La0.5Y0.5InO3/LaGaO3 on KTaO3(001); an ML model of a dielectric-dependent hybrid+SOC (remark: this method failed a lab check); valence band step from LaGaO₃ to La₀.₅Y₀.₅InO₃: 0.1 eV
Ru(101̄0)–ML InSe interface; ML-r²SCAN+rVV10; unrelaxed W_sep: 3.7 J/m2
CrY5O12 (C2); ML-HSE06; estimated electronic band gap: 2.1 eV
barium tin iridium selenide (BaSn₃Ir₄Se₁₄) (P3̄m1), selenium–tin anti-site defect pair, charge: 0; ML-r²SCAN+rVV10; energy required to interchange two atoms on nearby lattice sites: 2.7 eV
Fe(110)/anti-rutile-structured Ti₂N(110) stack; ML-r²SCAN+rVV10 (remark: this method failed a lab check); work of separation (WoS): 3.6 J/m2
TiN(001)/lithium niobate-structured LiTaO₃(101̄0) stack; ML-r²SCAN+rVV10 with HSE06 band edges; Schottky barrier Φ_n: 0.7 eV
amorphous Zn58Sn24Ga18 oxide; ML-r²SCAN (remark: a learned potential made the glass); ε_s: 14
Mg8B5N10I (Imma), Ge on B's site; ML-r²SCAN with HSE06 band edges (remark: further charges may be stable); donor level (0/+) above E_v: 1.9 eV
radium zirconium vanadium selenide (RaZrVSe₄) (P1̄); ML-r²SCAN; hole effective mass: 3 m₀
Ba14Ra2Zn4Co3Si8O42 (C2/m), (101) surface; ML-r²SCAN; specific surface energy: 0.9 J/m2
Pt(001)/rock salt-structured MgO(001) stack; ML-r²SCAN+rVV10 with HSE06 band edges; Schottky barrier Φ_n: 4.2 eV
calcium zinc oxide (Ca₂ZnO₃) (Cmc2₁), point defect Al_Zn, at the chemical potential limit most favorable to the defect; ML-r²SCAN with HSE06 band edges (remark: further charges may be stable); formation energy (E_F = E_g/2): -0.8 eV
AgCs₂Br₃Cl (Amm2); ML-r²SCAN and r²SCAN+rVV10; static ε_r: 7
Cd in Mo at 900 K; ML-r²SCAN; free energy of grain boundary segregation: -1.0 eV
NaSbC₃ (Pmc2₁); ML-r²SCAN; ε_∞: 6.0
intermetallic OsIr₂ (Immm), (011) slab; ML-RPBE; RPBE ΔE_ads(*O): 0.3 eV
La(111) on TaN-ended Ta2N(11−21) (ε-Fe2N structure); ML-r²SCAN+rVV10 (remark: this method failed a lab check); work of separation (WoS): 2.8 J/m2
rubidium dysprosium antimonide (RbDySb) (P4/nmm), (203) slab; ML-r²SCAN; specific surface energy: 0.3 J/m2
barium titanium oxide (BaTi₂O₄) (P2₁/m), (201) slab; an ML model of the study of adsorption in HSE06 (starting from r²SCAN's structures); DFT-HSE06 adsorption energy of atomic nitrogen: -0.5 eV
Pd (Fm-3m), dilute Cu solute; ML-r²SCAN; heat of solution ΔH_sol from the pure element: -0.2 eV
Cd(0001)–ML ZrS₂ interface; ML-r²SCAN+rVV10 with HSE06 band edges (remark: this method failed a lab check); Schottky barrier Φ_n: 0.3 eV
SmHI₂ (P6₃/mmc); ML-r²SCAN+rVV10; formation enthalpy: -1.4 eV/atom
CaBi2MnO6 (R3); ML-r²SCAN+U; hole effective mass: 5 m₀
Al₀.₅Ge₀.₅O₁.₂₇N₀.₃₂/ML MoSe₂ stack; ML-r²SCAN with hybrid band edges (remark: a learned potential made the glass; this method failed a lab check); CBO (Al₀.₅Ge₀.₅O₁.₂₇N₀.₃₂ relative to MoSe₂): 0.6 eV
SiO₂/HfO₂ (amorphous, oxide dipole layer with B/Al = 75/25); ML-r²SCAN (remark: a learned potential made the glass; this method failed a lab check; the HfO2 is largely crystalline); V_th shift: -0.11 V
chromium niobium oxide (CrNbO₄) (Pbcn); ML-r²SCAN+U, with HSE06's ε∞; static ε_r: 35
CuIn2PS2 (I-4m2); ML-r²SCAN; shear modulus of elasticity: 28 GPa
lithium lanthanum osmium oxide (LiLa₂OsO₆) (P2₁/c); ML-r²SCAN (remark: without LO-TO splitting); highest optical phonon frequency at Γ: 708 cm^-1
lithium calcium nickel hydride (LiCa₃Ni₄H₁₂) (Im3̄m), (211) slab; ML-r²SCAN; specific surface energy: 1.1 J/m2
TiN(110)–ML WS₂ interface; ML-r²SCAN+rVV10; unrelaxed W_sep: 1.1 J/m2
cadmium beryllium selenide (CdBe₃Se₄) (I4̄2m); ML-r²SCAN; estimated electronic band gap: 3.1 eV
AlP(001) covered by Sr₅Si₃; ML-r²SCAN with HSE06 band edges (remark: this method failed a lab check); Schottky barrier Φ_n: 0.6 eV